Estimated by a model fitted to DFT

monoclinic HfO2 in P21/c, Si_Hf-Ni_i complex by estimated HSE06 (remark: shallow levels aren't counted) → 0/-1 charge-state transition energy above the VBM 4.76 eV
theta-Al2O3, Ga on the Al site beside a C_O substitution by surrogate HSE06 (remark: shallow levels aren't counted) → -1/-2 thermodynamic level (from VBM) 5 eV
α-quartz SiO2, Lu_Si-Fe_i pair by ML-estimated HSE06 (remark: shallow levels aren't counted) → thermodynamic 0/-1 level above the valence band 5.43 eV
4H-SiC in P63mc, Ga on C's site next to P on Si's site by ML-estimated HSE06 (remark: shallow levels aren't counted) → E(+2/+1) − E_VBM 0.09 eV
Hf0.5Zr0.5O2 in hafnia's polar orthorhombic form, with Hf and Zr in alternate (001) planes, Hf atom occupying an O site next to Ta replacing a Zr atom by ML-HSE06 (remark: shallow levels aren't counted) → ε(+2/+1) referenced to the valence band edge 3.53 eV